Approximate values from a learned model for possibly hypothetical materials:

Calculations on intermetallic Mg₂RhAg (P4/mmm) with ML-DFT-r2SCAN yield a L* value of 81.9.
Calculations on BaNiCuSn2 (P4/nmm) with ML-DFT-r2SCAN yield a L* value of 74.9.
With ML-DFT-r2SCAN, we obtain for scandium tungsten boride (ScWB₂) (P2/c) a L* value of 74.9.
Calculations on plutonium gold selenide (Pu₂Au₈Se) (C222₁) with ML-DFT-r2SCAN yield a L* value of 77.5.
Calculations on intermetallic Mg₂Al (P6̄2m) with ML-DFT-r2SCAN yield a L* value of 93.8.
With ML-DFT-r2SCAN, we obtain for intermetallic Rh₂Cu₂Zn₃ (C2/m) a L* value of 80.6.
Calculations on PrRu4Al12 (Im-3) with ML-DFT-r2SCAN yield a L* value of 72.7.
With ML-DFT-r2SCAN, we obtain for Sr₃La₂Mg₉In₅Au₆ (P6₃mc) a L* value of 83.2.
With ML-r2SCAN+rVV10, we obtain for cobalt indium fluoride (CoIn₃F) (Cmmm) a L* value of 73.0.
Calculations on La2Ag2SnTe5Au2 (Pmmm) with ML-r2SCAN+rVV10 yield a L* value of 71.6.
With ML-r2SCAN+rVV10, we obtain for Tb5InTe4 (P6/mmm) a L* value of 64.9.
Calculations on Sc5Ir4In (P4/mmm) with ML-DFT-r2SCAN yield a L* value of 76.3.